These calculated values have been blurred a little, so none is exact

compound; symmetry; case; theory; remark; result
zinc-blende gallium monophosphide; F-43m; interstitial vanadium diffusion, +2 charge state, unpaired electrons: 3; approximate r2SCAN meta-GGA; -; migration barrier (in all three dimensions) 1.81 eV
MgO; Fm-3m; interstitial nickel diffusion, rock-salt, charge 0; approximate HSE06; -; diffusion barrier (in all three dimensions) 0.62 eV
Si3N4; -; S atom at an interstitial site [0], β-phase; approximate r2SCAN; -; energy barrier for diffusion (excluding formation) (along [0 0 1]) 0.64 eV
TiC; Fm-3m; N interstitial, rock-salt; approximate r2SCAN; -; migration enthalpy (in all three dimensions) 2.88 eV
Ru; -; Cr on Ru moving with a neighbouring V_Ru, hcp; approximate r2SCAN; -; migration barrier (in all three dimensions) 2.37 eV
θ-Al2O3; -; S_i in charge state -2; approximate HSE06; -; migration enthalpy (along [0 1 0]) 1.8 eV
bixbyite Sc2O3; -; Ru interstitial [+2]; approximate r2SCAN; "At the highest saddle the closed shell isn't the lowest electronic state; If the spin changes on the way, to 2 unpaired electrons, the barrier in r2SCAN could be as low as 3.01 eV; If the spin changes on the way, to 2 unpaired electrons, the barrier in HSE06 could be as low as 3.08 eV"; long-range migration barrier (in all three dimensions) 3.72 eV
ZnO; -; Sn(i) carrying total charge +2, wurtzite; approximate r2SCAN; -; rate-limiting migration barrier (within the (0 0 1) plane) 1.23 eV
SiC; P63mc; substitutional O on the C sublattice diffusing with a C vacancy, q = 0, 4H; approximate r2SCAN; -; migration energy (within the (0 0 1) plane) 3.16 eV
InGaAs2; P-4m2; K_int in the +1 charge state, ordered zinc-blende; approximate r2SCAN; -; energy barrier for diffusion (excluding formation) (in all three dimensions) 1.28 eV
LaAlO3; -; C_i with charge +4, rhombohedral; approximate r2SCAN; -; migration energy (within the (0 0 1) plane) 1.93 eV
ZrSiO4; I41/amd; N migration by the vacancy mechanism, zircon-type, on O's site, paired with a vacancy of O, charge -1; approximate HSE06; At the highest saddle the closed shell isn't the lowest electronic state; activation energy for migration (in all three dimensions) 4.35 eV